Estimated by a model fitted to DFT

## zirconium silicate [I4_1/amd, tetragonal], As substituting for O neighboring Cl at an interstitial site
surrogate HSE06 results
E_b (isolated defects minus complex) for As_{O}^{•} + Cl_{i}^{•} -> (As_{O}–Cl_{i})^{••}: 1.07 eV

## wurtzite AlN [P63mc], C on Al's site next to Zn on Al's site
surrogate HSE06 results
E_b (isolated defects minus complex) for C_{Al}′′′ + Zn_{Al}′ -> (C_{Al}–Zn_{Al})′′′′: -0.96 eV

## MgO [Fm-3m], Cu on Mg's site next to interstitial vanadium (V, which isn't a vacancy)
surrogate HSE06 results
E_b (isolated defects minus complex) for Cu_{Mg}′ + vanadium_{i}^{•} -> (Cu_{Mg}–vanadium_{i})^{×}: 1.49 eV

## 4H-silicon carbide [P6_3mc, hexagonal], Ti substituting for Si neighboring Cr at an interstitial site
surrogate HSE06 results
E_b (isolated defects minus complex) for Ti_{Si}^{×} + Cr_{i}′ -> (Ti_{Si}–Cr_{i})′: 1.1 eV

## alpha-tin monoxide, F substituting for O neighboring Mg substituting for Sn
ML-HSE06 results
E_b (isolated defects minus complex) for neutral pair from neutral constituents: 0.4 eV

## hexagonal lanthanum oxide, Hf substituting for La neighboring Sn substituting for La
surrogate HSE06 results
E_b (isolated defects minus complex) for Hf_{La}′ + Sn_{La}′′′ -> (Hf_{La}–Sn_{La})′′′′: 0.38 eV

## rutile tin dioxide [P4_2/mnm, tetragonal], Cd substituting for Sn neighboring Hf substituting for Sn
surrogate HSE06 results
E_b (isolated defects minus complex) for n-type limit, E_F = E_c: 0.3 eV

## diamond cubic Si [Fd-3m], Be on Si's site next to interstitial N
ML-HSE06 results
E_b (isolated defects minus complex) for E_F = E_v + E_g/2: 1.67 eV

## cubic Sc2O3 [Ia-3], Y on Sc's site next to interstitial Cl
ML-estimated HSE06 results
E_b (isolated defects minus complex) for neutral pair from neutral constituents: 0.33 eV

## rutile germanium dioxide, F substituting for O neighboring C at an interstitial site
estimated HSE06 results
E_b (isolated defects minus complex) for F_{O}^{•} + C_{i}^{•} -> (F_{O}–C_{i})^{••}: -0.13 eV

## diamond-cubic germanium [Fd-3m, cubic], Zn at a substitutional site neighboring K at an interstitial site
ML-HSE06 results
E_b (isolated defects minus complex) for n-type limit, E_F = E_c: 0.71 eV

## monoclinic hafnium oxide [P2_1/c, monoclinic], F at an interstitial site neighboring K at an interstitial site
ML-predicted HSE06 results
E_b (isolated defects minus complex) for F_{i}′ + K_{i}^{•} -> (F_{i}–K_{i})^{×}: 0.68 eV

## tungstenite (tungsten disulfide) [P6_3/mmc, hexagonal], Se substituting for S neighboring a S vacancy
ML-HSE06 results
E_b (isolated defects minus complex) for Se_{S}^{×} + V_{S}^{×} -> (Se_{S}–V_{S})^{×}: 0.02 eV

## monoclinic zirconia, In substituting for Zr neighboring Sb substituting for Zr
ML-HSE06 results
E_b (isolated defects minus complex) for In_{Zr}′ + Sb_{Zr}^{•} -> (In_{Zr}–Sb_{Zr})^{×}: 0.32 eV

## zinc-blende SiGe, Mg substituting for Ge neighboring F at an interstitial site, alloy in an ordered configuration
surrogate HSE06 results
E_b (isolated defects minus complex) for Mg_{Ge}′′ + F_{i}^{•} -> (Mg_{Ge}–F_{i})′: 1.49 eV

## α-Al2O3 [R-3c], C on Al's site next to interstitial C
surrogate HSE06 results
E_b (isolated defects minus complex) for neutral pair from neutral constituents: 4.63 eV

## zinc-blende indium phosphide, Be at an interstitial site neighboring Na at an interstitial site
estimated HSE06 results
E_b (isolated defects minus complex) for E_F = E_v + E_g/2: -0.57 eV

## calcium fluoride [Fm-3m, cubic], Al substituting for Ca neighboring W substituting for Ca
ML-estimated HSE06 results
E_b (isolated defects minus complex) for Al_{Ca}^{•} + W_{Ca}^{•} -> (Al_{Ca}–W_{Ca})^{••}: 0.01 eV

## zinc-blende ZnSe [F-43m, cubic], Lu substituting for Zn neighboring S substituting for Se
ML-estimated HSE06 results
E_b (isolated defects minus complex) for E_F = E_v + E_g/2: 0.12 eV

## CuAu-I ordered InGaAs2, Re substituting for In neighboring W substituting for In, alloy in an ordered configuration
surrogate HSE06 results
E_b (isolated defects minus complex) for Re_{In}^{•} + W_{In}^{•} -> (Re_{In}–W_{In})^{••}: -0.01 eV

## beta-Ga2O3 [C2/m], Y on Ga's site next to interstitial H
estimated HSE06 results
E_b (isolated defects minus complex) for neutral pair from neutral constituents: 0.13 eV

## cubic zinc sulfide, Si substituting for Zn neighboring F at an interstitial site
ML-estimated HSE06 results
E_b (isolated defects minus complex) for neutral pair from neutral constituents: 2.46 eV

## wurtzite gallium nitride, Ba substituting for Ga neighboring Sn substituting for Ga
ML-predicted HSE06 results
E_b (isolated defects minus complex) for Ba_{Ga}′ + Sn_{Ga}^{•} -> (Ba_{Ga}–Sn_{Ga})^{×}: 0.42 eV

## cubic diamond (carbon), N at a substitutional site neighboring Si at a substitutional site
ML-estimated HSE06 results
E_b (isolated defects minus complex) for n-type limit, E_F = E_c: 1.3 eV

## BN [F-43m], Ga on B's site next to interstitial Cu
ML-HSE06 results
E_b (isolated defects minus complex) for Ga_{B}^{×} + Cu_{i}′ -> (Ga_{B}–Cu_{i})′: 0.92 eV

## anatase titanium dioxide, Mg substituting for Ti neighboring Zn substituting for Ti
ML-HSE06 results
E_b (isolated defects minus complex) for Mg_{Ti}′′ + Zn_{Ti}′′ -> (Mg_{Ti}–Zn_{Ti})′′′′: -0.36 eV

## bixbyite indium oxide, Na substituting for In neighboring P substituting for O
surrogate HSE06 results
E_b (isolated defects minus complex) for neutral pair from neutral constituents: 4.67 eV

## c-boron arsenide, Al substituting for B neighboring a B vacancy
estimated HSE06 results
E_b (isolated defects minus complex) for Al_{B}^{×} + V_{B}^{×} -> (Al_{B}–V_{B})^{×}: 0.44 eV

## cubic gallium arsenide, antisite Ga on the As sublattice neighboring F at an interstitial site
ML-HSE06 results
E_b (isolated defects minus complex) for Ga_{As}^{•} + F_{i}′ -> (Ga_{As}–F_{i})^{×}: 0.99 eV

## HfZrO4 [Pc], Ti on Zr's site next to Y on Zr's site, an ordered alloy
surrogate HSE06 results
E_b (isolated defects minus complex) for Ti_{Zr}^{×} + Y_{Zr}^{×} -> (Ti_{Zr}–Y_{Zr})^{×}: 0.26 eV

## zircon-type hafnium silicate, La substituting for Hf neighboring Sr substituting for Si
ML-estimated HSE06 results
E_b (isolated defects minus complex) for La_{Hf}^{×} + Sr_{Si}^{••} -> (La_{Hf}–Sr_{Si})^{••}: 0.69 eV

## 2H-molybdenum disulfide [P6_3/mmc, hexagonal], Mg substituting for Mo neighboring Sn substituting for Mo
ML-HSE06 results
E_b (isolated defects minus complex) for E_F = E_v + E_g/2: 0.25 eV